Estimated by a model fitted to DFT

At the ML-predicted r2SCAN+rVV10 level, P63/mcm Zr5Si3(0001) on R-3m NaLuS2(0001) (remark: this method failed a lab check: work of separation) shows a work of separation of 1.34 J/m². At the ML-predicted r2SCAN+rVV10 level, a film of tetragonal Ta5Ge3(101) on cubic AuZn(110) shows a work of separation of 2.6 J/m². According to ML-predicted r2SCAN+rVV10, a film of orthorhombic Ag3PS4(100) on monoclinic ZrO2(11-1) has a work of separation of 0.62 J/m². At the ML-predicted r2SCAN+rVV10 level, a film of anti-PbCl2-type Cs2S(001) on tetragonal Cs2HgO2(001) shows a work of separation of 0.3 J/m². At the ML-predicted r2SCAN+rVV10 level, a film of fcc Au(100) on cubic RuAl(111) shows a work of separation of 3.34 J/m². According to ML-predicted r2SCAN+rVV10, a film of cubic NaBr(100) on rhombohedral Sb2TeSe2(0001) has a work of separation of 0.22 J/m². According to ML-predicted r2SCAN+rVV10, a film of orthorhombic FeAl6(001) on monoclinic PbTi3O7(001) (remark: this method failed a lab check: work of separation) has a work of separation of 1.86 J/m². At the ML-predicted r2SCAN+rVV10 level, a film of cubic ZrRh3(110) on cubic GaP(110) (remark: this method failed a lab check: work of separation) shows a work of separation of 3.46 J/m². According to ML-predicted r2SCAN+rVV10, a film of trigonal Ta2C(01-11) on tetragonal Y2BiO2(001) has a work of separation of 2.35 J/m². At the ML-predicted r2SCAN+rVV10 level, a film of hexagonal V2AlC(0001) on rock-salt KF(100) (remark: this method failed a lab check: work of separation) shows a work of separation of 0.39 J/m². At the ML-predicted r2SCAN+rVV10 level, a film of orthorhombic MoO3(100) on rock-salt KH(110) shows a work of separation of 0.82 J/m². According to ML-predicted r2SCAN+rVV10, Pmmn RuB2(110) on P6/mmm YbSi2(10-11) has a work of separation of 2.52 J/m².